Estimated by a model fitted to DFT

According to ML-predicted r2SCAN meta-GGA, migration of the W interstitial in hafnium(IV) oxide (HfO<sub>2</sub>) (Pca2<sub>1</sub>) (polar orthorhombic, q=+1) has a migration barrier of 2.54 eV.